These calculated values have been blurred a little, so none is exact.

For Mg(OH)2 on GaS (remark: this method failed a lab check: barrier for holes), the hole barrier from the lower sheet into the upper at the approximate r2SCAN+rVV10 with HSE06 band edges level of theory is -0.7 eV.
Evaluating the hole barrier from the lower sheet into the upper for MoTe2 on GaS (remark: this method failed a lab check: barrier for holes) with approximate r2SCAN+rVV10 with HSE06 band edges gives -2.05 eV.
Here the hole barrier from the lower sheet into the upper for MgPSe3 on MoSi2N4 (remark: this method failed a lab check: barrier for holes) is given by approximate r2SCAN+rVV10 with HSE06 band edges as 0.30 eV.
Approximate r2SCAN+rVV10 with HSE06 band edges predicts the hole barrier from the lower sheet into the upper for a vertical PtSTe/SnS heterostructure of monolayers (remark: this method failed a lab check: barrier for holes) to be about -0.20 eV.
Our approximate r2SCAN+rVV10 with HSE06 band edges estimate of the hole barrier from the lower sheet into the upper for SnS2 on GaS (remark: this method failed a lab check: barrier for holes) is 1.02 eV.
We report the approximate r2SCAN+rVV10 with HSE06 band edges hole barrier from the lower sheet into the upper for a vertical BiOI/HfNCl heterostructure of monolayers (remark: this method failed a lab check: barrier for holes) as about -0.8 eV.
The entry for a vertical LaOBr/HfSSe heterostructure of monolayers (remark: this method failed a lab check: barrier for holes) records the approximate r2SCAN+rVV10 with HSE06 band edges hole barrier from the lower sheet into the upper as 2.00 eV.
Checked the approximate r2SCAN+rVV10 with HSE06 band edges hole barrier from the lower sheet into the upper for WSe2 on PbBi2Te4 (remark: this method failed a lab check: barrier for holes) and got -0.29 eV.
Note that the approximate r2SCAN+rVV10 with HSE06 band edges hole barrier from the lower sheet into the upper for In2Se3-tet on SiH (remark: this method failed a lab check: barrier for holes) is about -0.49 eV.
